Estimates for ideal, clean interfaces

Q: What does surrogate r2SCAN+rVV10 give for Pm-3m HoHg(110) on F-43m NbRuSb(110) (remark: this method failed a lab check: work of separation)?
A: The work of separation is 2.74 J/m².

Q: What does surrogate r2SCAN+rVV10 give for fcc Co(111) on a tetragonal GeO2(110) substrate (remark: this method failed a lab check: work of separation)?
A: The work of separation is 1.36 J/m².

Task: estimate the surrogate r2SCAN+rVV10 result for fcc Cu(111) on a rhombohedral La2GeI2(0001) substrate (remark: this method failed a lab check: work of separation).
Answer: work of separation 0.51 J/m²

Q: What does surrogate r2SCAN+rVV10 give for 6H SiC(0001)A on a trigonal ZrS2(0001) substrate?
A: The work of separation is 0.91 J/m².

Q: What does surrogate r2SCAN+rVV10 give for orthorhombic ThS2(001) on a hexagonal WS2(0001) substrate?
A: The work of separation is 0.39 J/m².

Q: What does surrogate r2SCAN+rVV10 give for tetragonal Sn(101) on a cubic Mg2Ge(110) substrate (remark: this method failed a lab check: work of separation)?
A: The work of separation is 1.14 J/m².

Q: What does surrogate r2SCAN+rVV10 give for tetragonal CrO2(110) on a cubic SrMg(110) substrate?
A: The work of separation is 3.05 J/m².

Task: estimate the surrogate r2SCAN+rVV10 result for Sc(0001)/baryte-type BaSO4(100) (remark: this method failed a lab check: a work of adhesion's change between two substrates).
Answer: work of separation 1.11 J/m²